amorphous HfMgLaOx (Hf:Mg:La = 78:16:6)
functional: ML-r²SCAN+rVV10
remark: a learned potential made the glass
formation energy: -3.65 eV/atom

Co₂FeAl (110) [Fm-3m]/PbTiO₃ (100) [P4mm] interface
functional: ML-r²SCAN+rVV10 with HSE06 band edges
remark: this method failed a lab check
electron barrier: 0.59 eV